Rough figures, taken from calculations and perturbed at random.

Q: What is the approximate HSE06 + spin-orbit coupling segregation energy relative to the bulk for substitutional Se on Si site 1 (3 Hf and 3 Si neighbors) in the film of the amorphous Hf0.50Si0.50/Si contact (sample 4)? A: about -2.7 eV.
For B for Si in plane 3 (site 1, with 2 Ge and 2 Si as neighbours) at a contact of amorphous Ti0.62(Si,Ge)0.38 on Si0.5Ge0.5, sample 1, the segregation energy relative to the bulk at the approximate r2SCAN (Ansatz, on VASP's structure) level of theory is 0.1 eV.
The approximate HSE06 (VASP, unrelaxed) segregation energy relative to the bulk for S for Si in the film (site 1, with 3 Ge and 1 Si as neighbours) at a contact of amorphous Ti0.50(Si,Ge)0.50 on Si0.5Ge0.5, wide sample 1 is about -2.2 eV.
Modelling a-Ti0.50Si0.50/Si interface model 23 with Ga_Si in plane 2 (site 1, 4 Si in the first shell) with approximate HSE06 + spin-orbit coupling, one finds that the segregation energy relative to the bulk is -0.66 eV.
As for the As-for-Ge substitution at plane 1, site 2 (2 Ge + 2 Si coordination) in a-Ti0.50(Si,Ge)0.50-on-Si0.5Ge0.5 contact sample 7, the segregation energy relative to the bulk with approximate r2SCAN (VASP, relaxed) comes out at -0.39 eV.
In the approximate r2SCAN (Ansatz, on VASP's structure, force limit: 0.01) description of S for Si in plane 1 (site 2, with 2 Ti and 3 Si as neighbours) at a contact of amorphous Ti0.50Si0.50 on Si, sample 13, the segregation energy relative to the bulk is about -1.5 eV.
Applied to arsenic incorporated interstitially in an amorphous Ti0.50(Si,Ge)0.50 film contacting Si0.5Ge0.5 (site 1 of sample 14, with 1 titanium, 3 germanium and 4 silicon neighbors), approximate r2SCAN (Ansatz, on VASP's structure) gives the segregation energy relative to the bulk as 1.91 eV.
With exchange and correlation described by approximate r2SCAN (VASP, relaxed), the segregation energy relative to the bulk for a-Ti0.50Si0.50/Si interface model 10 with In_Si in plane 2 (site 1, 4 Si in the first shell) is about -0.87 eV.
Checked the approximate r2SCAN (Ansatz, on VASP's structure, k points: 4) segregation energy relative to the bulk for a-Ti0.50Si0.50/Si interface model 14 with B_Si in plane 3 (site 4, 4 Si in the first shell) and got about -0.34 eV.
For a-Mo0.33Si0.67/Si interface model 2 with Sb_Si in plane 3 (site 4, 4 Si in the first shell), the approximate HSE06 + spin-orbit coupling segregation energy relative to the bulk is about -0.9 eV.
Within the approximate r2SCAN (VASP, relaxed) approximation, the segregation energy relative to the bulk for P_Si at the a-Ti0.33(Si,Ge)0.67/Si0.5Ge0.5 contact (sample 2, plane 1, site 1, neighbours: 2 Ge, 2 Si) takes the value -1.0 eV.
The value we adopt for the approximate r2SCAN (Ansatz, unrelaxed) segregation energy relative to the bulk of a-Ti0.50Si0.50/Si interface model 26 with B_Si in plane 3 (site 2, 4 Si in the first shell) is about -1.24 eV.
When a-Ti0.50Si0.50/Si interface model 6 with B_Si in plane 4 (site 3, 4 Si in the first shell) is treated with approximate HSE06 + spin-orbit coupling, the segregation energy relative to the bulk is about -0.60 eV.
When a-Ni0.50Si0.50/Si interface model 3 with Sb_Si in plane 3 (site 1, 4 Si in the first shell) is treated with approximate r2SCAN (VASP, unrelaxed, k points: 8, spin orbit: False), the segregation energy relative to the bulk is -0.35 eV.
